Machine-learned estimates follow: all values approximate what the named method would give, and none is a calculation or measurement. Some random noise has been added.

As for a complex of a cobalt interstitial defect and a carbon interstitial defect in cuprite (copper(I) oxide), the binding energy Eb (energy cost of separating the pair) for neutral defects with ML-HSE06 hybrid DFT comes out at 2.1 eV.
Property: work of adhesion (energy per area to part the interface into relaxed surfaces, leaving the impurity where the energy is lower); system: the Au(001)-on-TiSi(110) interface carrying 9.0 atoms of chlorine per square nanometre (remark: not checked against measurements); ML-r2SCAN meta-GGA value: about 0.06 J/m2.
For a system consisting of polar orthorhombic hafnia-type HfO₂(100) covered first with 7.9 hydrogen atoms per square nanometre and then with Mo(110) (remark: not checked against measurements), the ML-r2SCAN meta-GGA relaxed work of separation (cost per unit area of detaching the film, with the impurity on the more favourable face) is 1.1 J/m2.
Note that the ML-r2SCAN meta-GGA solute segregation energy (energy with the dopant at its preferred interface site less that with it in the semiconductor) for beryllium substituting for Si at the plane of contact between a-Si₀.₇Ge₀.₃O₂ and Si(100) (remark: an idealized interface; a learned potential made the glass) is -1.8 eV.
For a system consisting of an interface between BaGe (relaxed from COD 2311050) and Si(100) containing a single boron interstitial (remark: an idealized interface), the ML-r2SCAN meta-GGA best-site segregation energy (interface minus semiconductor interior) is -2.2 eV.
Our ML-r2SCAN meta-GGA estimate of the separation energy per unit area (after relaxation, impurity kept on the side that minimizes the energy) for an overlayer of Ta(110) on BeO(112̄0) with 13.1 atoms of chromium per square nanometre at the buried interface (remark: not checked against measurements) is 1.7 J/m2.
Result for Cu(111) deposited over an amount of oxygen equivalent to 2/3 ML on Ni₂Si(210) (remark: not checked against measurements), ML-r2SCAN meta-GGA level, separation energy per unit area (after relaxation, impurity kept on the side that minimizes the energy): 0.8 J/m2.
The ML-HSE06 hybrid DFT value of the binding energy (positive if they attract) (between neutral defects) for the Na_i–S_O complex in bixbyite In2O3 (Ia-3) is about 0.0 eV.
The E_bind (energy cost of separating the pair) for neutral defects that ML-HSE06 hybrid DFT assigns to a Nb–vacancy defect pair (Nb_Zr–Vac_Si) in zircon (ZrSiO4) is about 4.89 eV.
For the dopant-decorated vacancy B2V in diamond cubic Si (Fd-3m) (remark: all defects neutral), the ML-HSE06 hybrid DFT cumulative binding energy is 1.5 eV.
ML-r2SCAN meta-GGA solute segregation energy (energy with the dopant at its preferred interface site less that with it in the semiconductor) for the Bi (arsenic type)/Si(100) interface with nickel at an interstitial site (remark: an idealized interface): -0.5 eV.
Note on a zirconium interstitial neighboring a zinc interstitial in zinc-blende SiGe (chemically ordered alloy): complex binding energy (positive means attraction) for neutral pair from neutral constituents with ML-HSE06 hybrid DFT is about 0.81 eV.
For F on Ge's site next to interstitial Cu in zinc-blende SiGe (F-43m, an ordered alloy), the ML-HSE06 hybrid DFT pairing energy for neutral pair from neutral constituents (energy cost of separating the pair) is 2.5 eV.
The ML-HSE06 hybrid DFT prediction for the pair binding energy (energy released on pairing) for neutral defects of Cr on Ge's site next to interstitial Mn in zinc-blende SiGe (F-43m, an ordered alloy) is 2.3 eV.
Estimated relaxed work of separation (cost per unit area of detaching the film, with the impurity on the more favourable face) for a film of In(101) on α-cristobalite-type SiO₂(101) with 8.6 fluorine atoms per square nanometre at the interface (remark: not checked against measurements) (ML-r2SCAN meta-GGA): 0.2 J/m2.
This section concerns an interstitial lithium atom trapped by a complex of one vacancy and four N on adjoining lattice sites in Si, whose trapping energy (energy released when the neutral cluster binds one more neutral interstitial) in ML-HSE06 hybrid DFT is about 1.6 eV.
We report the ML-HSE06 hybrid DFT E_bind (energy cost of separating the pair) for neutral defects for a selenium–hafnium defect pair (Se_O–Hf_Zn) in ZnO (zinc monoxide) as -0.6 eV.
